Machine-learning estimates.

Crystal  Space group  Case  Method  Remark  Result
Li4YPu3S8  R-3m  Ru on Li's site  ML-r²SCAN with HSE06 band edges  further charges may be stable  acceptor ionization energy (0/−) 1.7 eV
cubic LiCl(100)/orthorhombic Rb₂Se₃(010) heterostructure  -  -  ML-r²SCAN+rVV10 with HSE06 band edges  -  valence band offset (LiCl relative to Rb₂Se₃) -3.2 eV
BaSI  C2/c  -  ML-HSE06 hybrid DFT  -  predicted energy gap 3.5 eV
Ti₀.₄₁Zn₀.₃₃Hf₀.₂₆Ox glass  -  -  ML-r²SCAN with HSE06's shift  a learned potential made the glass; this method failed a lab check  predicted optical band gap Eg from the Tauc plot 4.2 eV
amorphous Si69Ta31  -  -  ML-r2SCAN meta-GGA  a learned potential made the glass  mass per unit volume 8.4 g/cm³
LaNb₈O₁₄  Pbam, no. 55  -  ML-r²SCAN+rVV10  -  incompressibility 205 GPa
SnS monolayer contacted by Pt₃Sn(111)  -  -  ML-r²SCAN+rVV10  -  unrelaxed W_sep 1.7 J/m²
β-Al₀.₇₅Ga₁.₂₅O₃/β-Al₁.₅Ga₀.₅O₃ heterostructure, coherently strained to (−201)-oriented β-In₀.₂₅Ga₁.₇₅O₃  -  -  an ML model of a dielectric-dependent hybrid + spin-orbit coupling  this method failed a lab check  valence band offset (β-Al₀.₇₅Ga₁.₂₅O₃ relative to β-Al₁.₅Ga₀.₅O₃) 0.2 eV
amorphous As92Ti8 oxide  -  -  ML-r2SCAN meta-GGA  a learned potential made the glass  predicted band gap Eg including band-tail states 3.2 eV
YTi₃NiBi₅P(110)  P2, no. 3  -  ML-r²SCAN+rVV10  -  work function Φ 4.3 eV
Ga₂Si₂O₅(OH)₄ (2L)  -  -  ML-r²SCAN+rVV10  this method failed a lab check  W_sep 0.37 J/m²
cubic BaSe(100)/rhombohedral SrNiF₆(10-10) heterostructure  -  -  ML-r²SCAN+rVV10 with HSE06 band edges  -  valence band offset (BaSe relative to SrNiF₆) 3.2 eV
Hg₀.₂₅Cd₀.₇₅Se/Al₀.₃₁₂₅Ga₀.₆₈₇₅Sb heterostructure, coherently strained to (001)-oriented GaSb  -  -  ML-HSE06 + spin-orbit coupling  this method failed a lab check  conduction band offset (Al₀.₃₁₂₅Ga₀.₆₈₇₅Sb relative to Hg₀.₂₅Cd₀.₇₅Se) 1.2 eV
YSb₃Te₆  R-3m, no. 166  tellurium self-interstitial (Teᵢ), at the allowed chemical potentials that minimize its formation energy  ML-r²SCAN+rVV10 with HSE06 band edges  further charges may be stable  defect formation energy at mid-gap 1.8 eV
Ta₀.₅₅Mg₀.₃Ti₀.₁₅Ox glass  -  -  ML-r²SCAN+rVV10  a learned potential made the glass  E-modulus 105 GPa
AlAs₀.₄₃₇₅P₀.₅₆₂₅/Si₀.₆₈₇₅Ge₀.₃₁₂₅ heterostructure, coherently strained to (001)-oriented In₀.₅Ga₀.₅P  -  -  ML-HSE06 + spin-orbit coupling  this method failed a lab check  conduction band offset (Si₀.₆₈₇₅Ge₀.₃₁₂₅ relative to AlAs₀.₄₃₇₅P₀.₅₆₂₅) -0.1 eV